## a-In-Hf-Sn-W-O (cation ratio In:Hf:Sn:W = 51:24:17:8)
ML-r2SCAN+rVV10 results
remark: a learned potential made the glass
E_form: -2.3 eV atom⁻¹